# ML estimates for known or invented materials (not simulated directly)

AgYSe2O6 in Pna2_1 was studied in ML-r2SCAN, where its mean lattice thermal conductivity with one isotope of each element at 300 K by the Boltzmann equation in r2SCAN equals 0.87 W/(m K).
AgCu2MgBa4 in C2 was studied in ML-r2SCAN, where its plasma frequency equals 2.08 eV.
Within an ML model of a learned potential, amorphous Si74Al26 oxynitride with 10% N is found to have a density of 2.42 g/cm³.
Within ML-r2SCAN, GaSiBOsPd(010) surface in Amm2 is found to have a surface energy of 1.54 J/m2.
Within ML-r²SCAN+rVV10, AuAgBaS2(001) surface in Cmme (from the bulk band edges) is found to have an ionization potential of 4.25 eV.
Hf3Sn3Te9Mo2S5 in P-1 was studied in ML-r²SCAN+rVV10, where its hole mass equals 0.75 m_e.
Within ML-r²SCAN+rVV10, a neutral Ag monovacancy (V_Ag) in Ag2SiSeS2 in Imm2 (Ag-rich conditions) is found to have a formation energy of 0.36 eV.
Within ML-r2SCAN, a pair of Fe_Ge and Ge_Fe antisite defects in Fe2Ge in I4/mmm (charge: 0) is found to have an energy to exchange two nearby atoms of 1.33 eV.